# Values estimated by a neural network for possibly hypothetical materials (not first-principles results)

Calculations on amorphous (ZnO)0.88(SnO2)0.08(HfO2)0.04 with ML-r2SCAN+rVV10 (remark: a learned potential made the glass) yield a gravimetric density of 5.97 g cm⁻³. With ML-r2SCAN+rVV10 with HSE06 band edges, we obtain for Im-3m Nb(110) on Pnnm OsAs2(010) (remark: this method failed a lab check) an n-type Schottky barrier height of 0.15 eV.